Estimated by a model fitted to DFT

1. rhombohedral As(0001)/trigonal BaMg$_{2}$P$_{2}$(0001): ML-r2SCAN+rVV10 (remark: this method failed a lab check: work of separation) work of separation 0.52 J/m^2
2. Pt(001) on TaN-ended TaN(11−21) (ε-TaN structure): ML-r2SCAN+rVV10 (remark: this method has passed no lab check, and failed one on pairs that react) work of separation 4.02 J/m^2
3. cubic PrH$_{2}$(110)/pyrite-type PdSb$_{2}$(100): ML-r2SCAN+rVV10 work of separation 1.48 J/m^2
4. Pm-3m NiAl(110) on Cmcm YSi(001): ML-r2SCAN+rVV10 work of separation 2.21 J/m^2
5. Pnma Ni3B(010) on R-3m NaHF2(01-12): ML-r2SCAN+rVV10 (remark: this method failed a lab check: work of separation) work of separation 0.62 J/m^2
6. hexagonal Co(0001)/tetragonal Nb$_{21}$S$_{8}$(100): ML-r2SCAN+rVV10 work of separation 3.64 J/m^2
7. cubic TiN(100)/D03 LaMg$_{3}$(110): ML-r2SCAN+rVV10 work of separation 1.63 J/m^2
8. trigonal TiS$_{2}$(0001)/rhombohedral CuRhO$_{2}$(10$\bar{1}$4): ML-r2SCAN+rVV10 work of separation 0.41 J/m^2